orthorhombic Y$_{3}$Mg$_{2}$AgIn$_{3}$ (space group Amm2, No. 38); ML-DFT-r2SCAN; modulus of rigidity (G) 39.2 GPa
Mo(110) bonded to LaInO$_{3}$(100) (orthorhombic perovskite type); ML-r²SCAN+rVV10 with HSE06 band edges; Φ$_{Bn}$ 0.76 eV
rhombohedral Be$_{3}$Al$_{2}$C$_{3}$ (space group R$\bar{3}$m, No. 166), temperature: 300; ML-DFT-r2SCAN; average lattice thermal conductivity κ$_{L}$ at 300 K without isotope scattering (Boltzmann transport equation, r2SCAN) 29.5 W/(m K)
La4In8Ni2As7N2 (space group P-4m2); ML-DFT-r2SCAN; predicted band gap E$_{g}$ 0.00 eV
Sc2SbTe5 (space group P3m1); ML-HSE06+D3; predicted band gap E$_{g}$ 0.00 eV
monoclinic Cu$_{3}$AgP$_{8}$ (space group Pc, No. 7); ML-DFT-r2SCAN; average electron effective mass 0.45 mₑ
monoclinic C$_{6}$H$_{4}$Ag$_{2}$N$_{4}$ (space group P2$_{1}$/c, No. 14); ML-r²SCAN+rVV10; average electron effective mass 1.73 mₑ
amorphous Hf0.9Si0.1O2 on 3C-SiC; ML-r²SCAN with hybrid band edges (remark: a learned potential made the glass; this method failed a lab check); electron barrier height 2.51 eV
tetragonal HfCuGe$_{2}$ (space group P4/nmm, No. 129); ML-DFT-r2SCAN; heat of formation -0.43 eV atom⁻¹
TiSi$_{2}$(010) (Cmcm) contact on chalcopyrite AgInTe$_{2}$(110); ML-r²SCAN+rVV10 with HSE06 band edges (remark: this method failed a lab check); Φ$_{Bn}$ 0.14 eV
film of Fe on Cd$_{2}$SeTe(001); ML-DFT-r2SCAN; interfacial energy σ 3.10 J/m²
monoclinic Gd$_{2}$Ag$_{2}$SeS$_{3}$ (space group Cm, No. 8); ML-r²SCAN+rVV10; average electron effective mass 0.53 mₑ